At the ML-r2SCAN level, rhombohedral ordered ZnTe0.75S0.25 (No. 160) shows a r2SCAN-BTE orientationally averaged lattice thermal conductivity at 300 K in the isotopically pure limit of 8.7 W/(m K).
At the ML-r2SCAN level, a dilute Ti solute in Nb (Im-3m) shows an enthalpy of dissolution of the solute from its elemental form of 0.20 eV.
At the ML-r2SCAN+rVV10 with HSE06 band edges level, R-3m MoB2(10-14) on R-3 MgSnF6(01-12) (remark: this method failed a lab check) shows a Φ_Bn of 0.91 eV.
At the ML-r2SCAN level, the (211) surface of Mg3TiNi4 (P4/mmm) shows an E_ads of COOH (r2SCAN) of -2.34 eV.
At the ML-HSE06 level, triclinic Ca3Si7Ag6Te12Se8 (001) (No. 2) (from the bulk band edges) shows an IP of 5.70 eV.
At the ML-r2SCAN+rVV10 with HSE06 band edges level, P63mc BeO(10-10) on Fm-3m Mg2Sn(110) shows a VBO (BeO relative to Mg2Sn) of -5.39 eV.
According to ML-r2SCAN+rVV10, monoclinic C12H32CaO19 (No. 5) has a m_e* of 7.7 mₑ.
According to ML-r2SCAN, the (01-12) surface of Sc2Mn3Ni (R-3m) has a vacuum work function of 3.58 eV.
According to ML-r2SCAN, cubic Na2Tl4Sn4Se9 (No. 217) has an estimated E_g of 1.21 eV.
At the ML-r2SCAN level, W in Al at 900 K shows a Gibbs free energy of grain boundary segregation of -0.34 eV.
At the ML-GW (G0W0 from r2SCAN) level, triclinic Sr2Hf3Ti2N8 (No. 2) shows an estimated E_g of 2.17 eV.
At the ML-r2SCAN with HSE06 band edges level, V_O in avicennite (thallic oxide) (in the growth that favours it most) (remark: further charges may be stable) shows a midgap formation energy of -0.78 eV.